Estimates, from a fitted model

Columns: ML-estimated formation enthalpy [eV/atom]; ML-estimated shear modulus [GPa]; ML-estimated thermal conductivity k [W/m·K]; ML-estimated Young modulus [GPa]
ZrTi2, -0.04 36.1 16 95
TiPtO$_{4}$ (titanium platinum oxide), -1.9 92 12 237
S$_{9}$O$_{26}$, -1.2 8.3 2.8 19.8
BaZn$_{2}$N$_{2}$, -0.46 54 3.6 133
CdH$_{2}$ (cadmium hydride), 0.17 14.5 3.7 37.7
Rh$_{2}$Cd$_{3}$Se$_{2}$F$_{8}$, -1.7 23.5 1.5 61
Li4PClO4 (Pnma), -2.5 32.8 2.5 80
Ti$_{5}$In intermetallic, -0.14 48.3 5.4 128
Dy$_{11}$Lu$_{5}$O$_{24}$ (dysprosium lutetium oxide), -3.9 68 6.7 180
Ho$_{3}$In$_{5}$ intermetallic, -0.60 26.7 16 71
FeIrO$_{4}$ (iron iridium oxide), -1.2 92 20 243
HfNiB4, -0.64 160 26 392
Ti$_{3}$Si (titanium silicide), -0.52 70 12 185
HfGa$_{1.56}$S$_{1.44}$ (hafnium gallium sulfide), -1.2 54 18 135
SrPtF$_{6}$ (strontium platinum fluoride), -2.5 12.5 1.1 31.4
LuFO, -4.2 75 5.7 195
CdHBrO, -1.2 16.9 1.7 44.4
GdNi$_{2}$H$_{7}$ (gadolinium nickel hydride) (No. 92), -0.30 45.0 11 112
RhSi$_{2}$ (rhodium silicide), -0.50 49.0 42 135
MgLi$_{8}$SeO$_{8}$, -2.1 49.0 2.4 121
La$_{0.9}$Bi$_{0.1}$O$_{0.96}$ (lanthanum bismuth oxide), -3.2 46.3 11 119
As$_{5}$O$_{11}$, -1.3 26.0 4.2 66
MnGaPd$_{2}$ intermetallic, -0.58 36.0 34 98
YAs$_{5}$O$_{14}$, -1.8 34.1 3.4 85